Surrogate-model predictions

surrogate HSE06 predicts that Na on Ga's site next to Zr on Ga's site in zinc-blende GaP (F-43m) (remark: shallow levels aren't counted) has a (0/−) acceptor level below the conduction band of 1.96 eV.